Estimates for ideal, clean interfaces

With ML-estimated r2SCAN+rVV10, we obtain for Pd (110)/SrAu$_{2}$O$_{4}$ (110) (remark: this method failed a lab check: work of separation) an interface separation energy of 2.53 J m⁻².
With ML-estimated r2SCAN+rVV10, we obtain for TiGe$_{2}$ (111)/Ti$_{6}$Ge$_{5}$ (011) an interface separation energy of 3.12 J m⁻².
Calculations on ZnTiO$_{3}$ (0001)/AlSb (110) with ML-estimated r2SCAN+rVV10 yield an interface separation energy of 0.54 J m⁻².
With ML-estimated r2SCAN+rVV10, we obtain for Rb$_{2}$Se (110)/InGaP$_{2}$ (100) [zincblende (110)] an interface separation energy of 0.7 J m⁻².
With ML-estimated r2SCAN+rVV10, we obtain for Pb(111) on HfO2(−111) (baddeleyite structure) (remark: this method failed a lab check: a work of adhesion's change between two substrates) a work of interfacial separation per unit area of 0.51 J m⁻².
Calculations on P63/mmc Ti(10-10) on Pm-3m HoHg(100) with ML-estimated r2SCAN+rVV10 yield an interface separation energy of 3.08 J m⁻².
With ML-estimated r2SCAN+rVV10, we obtain for P42/mmc PtS (100) covered by Fm-3m Rb2PtCl6 (111) an interface separation energy of 0.74 J m⁻².
With ML-estimated r2SCAN+rVV10, we obtain for F-43m ThNiSn(110) on P21/m Bi2In4S9(001) an interface separation energy of 1.81 J m⁻².
With ML-estimated r2SCAN+rVV10, we obtain for CuSe$_{2}$ (101)/TbAs (100) an interface separation energy of 0.75 J m⁻².
Calculations on Ti$_{2}$AlC (0001)/Ca$_{2}$AsI (0001) with ML-estimated r2SCAN+rVV10 (remark: this method failed a lab check: work of separation) yield an interface separation energy of 0.88 J m⁻².
With ML-estimated r2SCAN+rVV10, we obtain for the ZrSiO$_{4}$ (100) (zircon structure)–Mg (0001) interface (remark: this method failed a lab check: a work of adhesion's change between two substrates) a work of interfacial separation per unit area of 0.94 J m⁻².
With ML-estimated r2SCAN+rVV10, we obtain for Ir (100)/LiAlSi (110) (remark: this method failed a lab check: work of separation) an interface separation energy of 4.92 J m⁻².
Calculations on FeAl$_{3}$Si$_{2}$ (001)/SrTiO$_{3}$ (100) with ML-estimated r2SCAN+rVV10 (remark: this method failed a lab check: work of separation) yield an interface separation energy of 1.75 J m⁻².
With ML-estimated r2SCAN+rVV10, we obtain for P4/mmm TiAl(001) on Fd-3m NdMg2(100) an interface separation energy of 2.79 J m⁻².
Calculations on the Ta$_{3}$N$_{5}$ (110) (pseudobrookite structure)–Re (0001) interface with ML-estimated r2SCAN+rVV10 (remark: this method failed its lab check) yield a work of interfacial separation per unit area of 2.75 J m⁻².
With ML-estimated r2SCAN+rVV10, we obtain for Im-3m Li(111) on Fm-3m YH2(111) an interface separation energy of 0.89 J m⁻².
Calculations on Pnma Ni2Si(100) on I-42d CuGaS2(110) with ML-estimated r2SCAN+rVV10 (remark: this method failed a lab check: work of separation) yield an interface separation energy of 1.61 J m⁻².
Calculations on ScB$_{2}$ (11$\bar{2}$0)/Cd (0001) with ML-estimated r2SCAN+rVV10 yield an interface separation energy of 1.85 J m⁻².
Calculations on Fm-3m HfB12(100) on I4/mcm Nb5Si3(100) with ML-estimated r2SCAN+rVV10 yield an interface separation energy of 5 J m⁻².
Calculations on monoclinic Ga$_{2}$O$_{3}$ (100)/Ba$_{3}$In$_{2}$O$_{6}$ (001) with ML-estimated r2SCAN+rVV10 yield an interface separation energy of 0.85 J m⁻².
Calculations on TiN (100)/RbLuS$_{2}$ (10$\bar{1}$4) with ML-estimated r2SCAN+rVV10 (remark: this method failed a lab check: work of separation) yield an interface separation energy of 0.67 J m⁻².
Calculations on the TaC (110) (rock salt structure)–Ti (0001) interface with ML-estimated r2SCAN+rVV10 (remark: this method has passed no lab check, and failed one on pairs that react) yield a work of interfacial separation per unit area of 5.8 J m⁻².
Calculations on Cr$_{2}$AlC (0001)/BaZrO$_{3}$ (110) with ML-estimated r2SCAN+rVV10 (remark: this method failed a lab check: work of separation) yield an interface separation energy of 1.95 J m⁻².
Calculations on Bi$_{3}$Se$_{4}$ (0001)/NiSb (0001) with ML-estimated r2SCAN+rVV10 yield an interface separation energy of 1.86 J m⁻².